Li3Y2ScTe6 (space group C2/m) was studied in ML-DFT (r2SCAN), where its electronic contribution to the dielectric constant from r2SCAN equals 7.8. Bi2S3 (space group P42) was studied in ML-DFT (r2SCAN), where its electronic contribution to the dielectric constant from r2SCAN equals 11. Mg3Cd9Ge2Se13O (space group R3m) was studied in ML-r2SCAN and r2SCAN+rVV10, where its ε<sub>∞</sub> equals 6.8. Fr3Cs3Ac2Bi4O12 (space group P-1) was studied in ML-r2SCAN and r2SCAN+rVV10, where its ε<sub>∞</sub> equals 3.5. Li<sub>3</sub>Cd<sub>2</sub>NpO<sub>6</sub> (space group C2/m) was studied in ML-DFT (r2SCAN), where its electronic contribution to the dielectric constant from r2SCAN equals 4.4. Within ML-hybrid DFT (HSE06), MgMn<sub>2</sub>O<sub>8</sub> (space group P-3m1) is found to have an ε<sub>∞</sub> of 3.6. lithium chromite (space group R-3m) was studied in ML-r2SCAN+U and HSE06, where its ε<sub>∞</sub> equals 4.1. Within ML-DFT (r2SCAN), HfZrGe<sub>2</sub>O<sub>8</sub> (space group I-4m2) is found to have an electronic contribution to the dielectric constant from r2SCAN of 4.0.